Properties predicted by machine learning for materials that may not exist.

[ML-r²SCAN] zinc aluminum hafnium oxide ZnAl2Hf3O10 (Cc, monoclinic): electronic part of the relative permittivity (εel) = 4.0
[ML-HSE06] CoFe2MnO10V2 (P3m1, trigonal): electronic part of the relative permittivity (εel) = 5.4
[ML-HSE06] manganese tungsten oxide Mn2WO5 (P1, triclinic): electronic part of the relative permittivity (εel) = 4.4
[ML-HSE06] Ba2Ge2O10SiZr (P-1, triclinic): electronic part of the relative permittivity (εel) = 3.2
[ML-r²SCAN] Al5As3Te3 (P1, triclinic): ε_elec from r2SCAN = 8
[ML-r²SCAN+U and HSE06] B2O6RuV (R-3, rhombohedral): electronic part of the relative permittivity (εel) = 5.0
[ML-r²SCAN] Sr8Se2S3O3 (Pbca): ε_elec from r2SCAN = 4.2
[ML-HSE06] calcium bismuth tantalum oxide Ca2BiTaO6 (Cmc21, orthorhombic): electronic part of the relative permittivity (εel) = 3.6
[ML-r²SCAN] calcium bismuth zirconium sulfide CaBi2ZrS6 (C2/m, monoclinic): ε_elec from r2SCAN = 8
[ML-HSE06] B2InIrO6 (R-3, rhombohedral): electronic part of the relative permittivity (εel) = 4.0
[ML-HSE06] Al2MgFeO6 (R3): electronic part of the relative permittivity (εel) = 5.0
[ML-PBE0] cesium lithium niobium oxide Cs2LiNbO4 (Pm-3n, cubic): electronic part of the relative permittivity (εel) = 2.6
[ML-HSE06] PdTi2O5 (Pmmn): electronic part of the relative permittivity (εel) = 4.9
[ML-HSE06] Pt15Sc16RhO56 (R-3m): electronic part of the relative permittivity (εel) = 5.7
[ML-r²SCAN+U and HSE06] nickel titanium oxide NiTi11O24 (Amm2, orthorhombic): electronic part of the relative permittivity (εel) = 6.4
[ML-HSE06] Gd3FeO6 (Cmc21): electronic part of the relative permittivity (εel) = 4.1